Machine-learning estimates, not calculations

At the surrogate r2SCAN+rVV10 level, an Al(111)/zircon-structured HfSiO₄(100) stack (remark: this method failed a lab check: a work of adhesion's change between two substrates) shows a reversible work per unit area to separate the interface into two free surfaces of 0.77 J/m². At the surrogate r2SCAN+rVV10 level, a Ta(100)/PtIn₂(111) junction shows a work per unit area to separate the interface into two free surfaces of 3.15 J/m². At the surrogate r2SCAN+rVV10 level, a Mo₃B₂(110)/SnS(100) junction (remark: this method failed a lab check: work of separation) shows a work per unit area to separate the interface into two free surfaces of 2.37 J/m². At the surrogate r2SCAN+rVV10 level, P-6m2 NbN(10-10) on Pa-3 RuSe2(100) (remark: this method failed a lab check: work of separation) shows a work per unit area to separate the interface into two free surfaces of 0.8 J/m². At the surrogate r2SCAN+rVV10 level, a tetragonal HfO₂(001)/WS₂(0001) junction shows a work per unit area to separate the interface into two free surfaces of 0.35 J/m². At the surrogate r2SCAN+rVV10 level, a β-W(110)/YPd₃(110) junction shows a work per unit area to separate the interface into two free surfaces of 4.47 J/m². At the surrogate r2SCAN+rVV10 level, a NdS(100)/Cr₂AlC(101̄0) junction shows a work per unit area to separate the interface into two free surfaces of 1.3 J/m². At the surrogate r2SCAN+rVV10 level, a LuMg(110)/K₂Se₃(010) junction (remark: this method failed a lab check: work of separation) shows a work per unit area to separate the interface into two free surfaces of 2.84 J/m². At the surrogate r2SCAN+rVV10 level, a Ca(111)/ζ-Fe2N-structured Mo₂C(110) stack (remark: this method has passed no lab check, and failed one on pairs that react) shows a reversible work per unit area to separate the interface into two free surfaces of 2.48 J/m². According to surrogate r2SCAN+rVV10, Fd-3m SrPd2(110) on P21/m Ta2Se3(10-1) has a work per unit area to separate the interface into two free surfaces of 1.42 J/m². At the surrogate r2SCAN+rVV10 level, a RbCl(110)/GeSe(100) junction shows a work per unit area to separate the interface into two free surfaces of 0.23 J/m². According to surrogate r2SCAN+rVV10, a Mg₂Si(110)/ZnSb₂O₆(100) junction has a work per unit area to separate the interface into two free surfaces of 2.85 J/m². At the surrogate r2SCAN+rVV10 level, Fm-3m K2PtCl6(110) on P21/c Ba3As14(010) shows a work per unit area to separate the interface into two free surfaces of 0.55 J/m². According to surrogate r2SCAN+rVV10, a MgAg(110)/Ca₃PN(110) junction (remark: this method failed a lab check: work of separation) has a work per unit area to separate the interface into two free surfaces of 0.96 J/m². At the surrogate r2SCAN+rVV10 level, Pnma IrSi(101) on P-3m1 Nd2O3(0001) (remark: this method failed a lab check: work of separation) shows a work per unit area to separate the interface into two free surfaces of 1.45 J/m². According to surrogate r2SCAN+rVV10, an YRh₂(110)/SiGe(110) junction (remark: this method failed a lab check: work of separation) has a work per unit area to separate the interface into two free surfaces of 3.68 J/m². At the surrogate r2SCAN+rVV10 level, a Nb₃B₄(001)/InI(111) junction (remark: this method failed a lab check: work of separation) shows a work per unit area to separate the interface into two free surfaces of 1.82 J/m². At the surrogate r2SCAN+rVV10 level, a cubic GaN(110)/SrCaSi(100) junction shows a work per unit area to separate the interface into two free surfaces of 1.71 J/m². At the surrogate r2SCAN+rVV10 level, a RbN₃(001)/PbF₄(001) junction shows a work per unit area to separate the interface into two free surfaces of 0.88 J/m². According to surrogate r2SCAN+rVV10, P63/mmc Er(0001) on Pm-3m VRh3(111) has a work per unit area to separate the interface into two free surfaces of 4.16 J/m². At the surrogate r2SCAN+rVV10 level, a TiSb₂(101)/SnSe₂(0001) junction (remark: this method failed a lab check: work of separation) shows a work per unit area to separate the interface into two free surfaces of 0.87 J/m². At the surrogate r2SCAN+rVV10 level, a BiI₃(0001)/trigonal La₂O₃(0001) junction shows a work per unit area to separate the interface into two free surfaces of 0.29 J/m². According to surrogate r2SCAN+rVV10, a V(100)/VIr₃(110) junction has a work per unit area to separate the interface into two free surfaces of 6.15 J/m². According to surrogate r2SCAN+rVV10, P42/mnm ZnF2(101) on R-3m LiCoO2(0001) has a work per unit area to separate the interface into two free surfaces of 0.99 J/m².